Neither calculated nor measured, every value below is a machine-learned model's estimate of what the named method would find. Some random noise has been added.

The ML-r2SCAN+rVV10 result for the relaxed work of separation (impurity left on the energetically preferred surface) of antifluorite-type Na2O(111) covered first with an amount of N equivalent to 0.80 ML and then with Ir(001) (remark: this method failed a lab check: a work of adhesion's change between two substrates) is about 0.60 J/m2.
The relaxed separation energy per unit area for the Au(111)/SiC(110) (zinc blende structure) junction incorporating a sheet density of 1.3e15 N atoms per cm² (remark: this method failed its lab check), according to ML-r2SCAN+rVV10, is about 0.6 J/m2.
The predicted work of separation (relaxed separated slabs minus the joined interface, per unit area, with the impurity on its preferred side) for a film of Sc(0001) on MgAl2O4(001) (spinel structure) with 0.30 ML of Cl at the interface (remark: not checked against measurements), using ML-r2SCAN, is 0.35 J/m².
The table lists the ML-r2SCAN+rVV10 work of adhesion (energy per area to part the interface into relaxed surfaces, leaving the impurity where the energy is lower) for a layer of W(110) on a substrate of V-ended V3Si(001) (A15 structure) with Si at 1/2 monolayer coverage sandwiched between them (remark: this method has passed no lab check, and failed one on pairs that react) as about 4.3 J/m2.
The ML-r2SCAN result for the interfacial work of separation of the Au(111)/Ta-ended ε-Fe2N-type Ta2N(10-11) boundary decorated with Cl at a coverage of 0.90 ML (remark: not checked against measurements) is 0.1 J/m2.
Here the relaxed film-substrate work of separation for an overlayer of Cu(111) on anti-anatase-type Mo2N(001) with H at 0.65 monolayer coverage at the buried interface (remark: not checked against measurements) is given by ML-r2SCAN as 1.7 J/m2.
The ML-r2SCAN functional places the relaxed work of separation (impurity left on the energetically preferred surface) for Sn(100) deposited over 9.5 atoms/nm² of Al on B-ended aluminium diboride-type ScB2(11-21) (remark: not checked against measurements) at 1.2 J/m².
For the relaxed adhesion energy (work per area to split the interface, minimized over which surface keeps the impurity) for bixbyite-type Y2O3(110) coated with Mo(110), with B at 1/2 monolayer coverage at the boundary (remark: this method failed a lab check: a work of adhesion's change between two substrates), the ML-r2SCAN+rVV10 value is 2.5 J/m2.
For the Cr(110)/Pb-ended tetragonal perovskite-type PbTiO3(100) interface after the addition of 4.1e14 O atoms per square centimetre (remark: not checked against measurements), ML-r2SCAN gives the work of separation after relaxation as 0.6 J/m².
Question: For a layer of Re(0001) on a substrate of β-silicon nitride-type Si3N4(0001) with Cl at 0.14 monolayer coverage sandwiched between them (remark: this method failed its lab check), what is the work of adhesion (energy per area to part the interface into relaxed surfaces, leaving the impurity where the energy is lower) in ML-r2SCAN+rVV10? Answer: 2.6 J/m2.
